Learned estimates of DFT results (not calculations):

Compound & Space group & Theory & Result \\
\hline
YCuB & Cmcm & ML-DFT (r2SCAN) & volume 15 Å³/atom \\
Sn6V2Hf3 & P-4m2, No. 115 & ML-DFT (r2SCAN) & net magnetic moment 0.00 μB/atom \\